Estimates, from a fitted model

Each compound, then its ML-estimated forbidden gap [eV]
Cs3Sb0.15Bi1.85Cl9 | 3.06
Rb2Pb0.97Ga0.03I5.97 | 1.58
Ba1 Hf1 O8 P2 | 6.51
Rb0.92Tl0.08CdAuSe2 | 2.08
Ba3 C5 O13 (P21/c) | 6.56
GdRhS3 | 1.03
Tl3VO4 | 2.56
Mg0.98Zn0.02O | 7.59
Tm3Ge5N9O | 3.22
Ba0.75Sr0.25O | 4.20
Cs5 In1 Pd6 S10 | 1.75
As1 Cl1 Se1 | 2.19
Rb2TeSe1.92S0.08 | 1.34
Cs0.2K0.8InSnS4 | 2.54
Na1 O12 P3 Se2 | 4.98
Cs0.25Rb0.75SbSe2 (P21/c) | 1.62
Na2Cu0.96Ag0.04Cl2Br2 | 2.03
Li1 S2 Y1 | 3.60
Hf0.9O3SrTi0.1 | 4.82
Cd1 K2 S4 Sn1 | 2.85
NaBr0.92I0.08 | 6.47
Ga1.91Cu0.09S2.7 | 2.59
Bi4I2.4Br0.6ClO4 | 1.88
Fe2 O12 P3 V1 | 2.04
CuO0.99F0.01 | 1.52
Ag2Al2GeSe6 | 2.25
Cs0.4Sn1.6TeI6 | 1.64
Ga1 In1 Mg1 S4 (I-4) | 3.47
As4 O13 Y2 (C2221) | 5.13
Ge0.04P0.96PdS | 1.35
C24H56PI9Al4 (P-1) | 3.46
Cd2 Cs3 O3 Sr1 | 1.90